{"compound": "tetragonal Pb2AcCl2F5", "space_group": "P4/nmm", "method": "ML-r2SCAN+rVV10", "total magnetic moment per atom [μB/atom]": 0.00}
{"compound": "monoclinic Y2Rh3Ru3B4", "space_group": "P2/m", "method": "ML-DFT (r2SCAN)", "total magnetic moment per atom [μB/atom]": 0.00}